Estimated by a model fitted to DFT

crystal  system  theory  migration barrier [eV]
fcc Ni  vacancy-assisted diffusion of substitutional Te on Ni sites  surrogate DFT-r2SCAN  1.38